ML estimates for real and hypothetical materials (not first-principles results).

Q: What does ML-r2SCAN with HSE06's shift give for amorphous Co64Si36 oxide (remark: a learned potential made the glass; this method failed a lab check)?
A: The predicted Tauc gap is 4.1 eV.

Q: What does ML-r2SCAN with HSE06's shift give for melt-quenched amorphous SiCaOxNy (Si:Ca = 79:21, O:N = 81:19) (remark: a learned potential made the glass; this method failed a lab check)?
A: The predicted Tauc gap is 5.8 eV.

Task: estimate the ML-r2SCAN with HSE06's shift result for amorphous Si85Al15 oxynitride with 19% N (remark: a learned potential made the glass; this method failed a lab check).
Answer: predicted Tauc gap 6.0 eV

Q: What does ML-r2SCAN with HSE06's shift give for melt-quenched amorphous Lu0.4Al0.34La0.19Ti0.07O1.535 (remark: a learned potential made the glass; this method failed a lab check)?
A: The predicted Tauc gap is 4.6 eV.

Q: What does ML-r2SCAN with HSE06's shift give for melt-quenched amorphous Ti0.06Te0.4S0.54 (remark: a learned potential made the glass; this method failed a lab check)?
A: The predicted Tauc gap is 0.8 eV.

Q: What does ML-r2SCAN with HSE06's shift give for melt-quenched amorphous In0.09Ge0.22As0.12Se0.57 (remark: a learned potential made the glass; this method failed a lab check)?
A: The predicted Tauc gap is 1.4 eV.

Q: What does ML-r2SCAN with HSE06's shift give for melt-quenched amorphous Si0.47Na0.27P0.26O1.725 (remark: a learned potential made the glass; this method failed a lab check)?
A: The predicted Tauc gap is 6.8 eV.

Task: estimate the ML-r2SCAN with HSE06's shift result for amorphous Si68Zr13Na11Hf8 oxide (remark: a learned potential made the glass; this method failed a lab check).
Answer: predicted Tauc gap 6.0 eV

Q: What does ML-r2SCAN with HSE06's shift give for amorphous N42P31Ge27 oxide (remark: a learned potential made the glass; this method failed a lab check)?
A: The predicted Tauc gap is 4.6 eV.

Task: estimate the ML-r2SCAN with HSE06's shift result for amorphous B64Si24Ba12 oxide (remark: a learned potential made the glass; this method failed a lab check).
Answer: predicted Tauc gap 7.0 eV

Q: What does ML-r2SCAN with HSE06's shift give for a-SiO2-HfO2-CaO (molar ratio 81:14:5) (remark: a learned potential made the glass; this method failed a lab check)?
A: The predicted Tauc gap is 6.5 eV.

Q: What does ML-r2SCAN with HSE06's shift give for amorphous Nb67Mg29Y4 oxide (remark: a learned potential made the glass; this method failed a lab check)?
A: The predicted Tauc gap is 4.3 eV.

Task: estimate the ML-r2SCAN with HSE06's shift result for melt-quenched amorphous Nb0.56B0.44O2.06 (remark: a learned potential made the glass; this method failed a lab check).
Answer: predicted Tauc gap 4.3 eV

Q: What does ML-r2SCAN with HSE06's shift give for amorphous Sc40La39Ni21 oxide (remark: a learned potential made the glass; this method failed a lab check)?
A: The predicted Tauc gap is 4.6 eV.

Q: What does ML-r2SCAN with HSE06's shift give for melt-quenched amorphous Nb0.67Si0.33O2.335 (remark: a learned potential made the glass; this method failed a lab check)?
A: The predicted Tauc gap is 4.4 eV.

Q: What does ML-r2SCAN with HSE06's shift give for melt-quenched amorphous Y0.43Si0.32Hf0.17Mg0.08O1.705 (remark: a learned potential made the glass; this method failed a lab check)?
A: The predicted Tauc gap is 5.9 eV.